Estimated by a model fitted to DFT

YNi$_2$(111)/Y$_2$C(0001) interface by ML-r²SCAN+rVV10 -> ideal work of separation 2.27 J/m²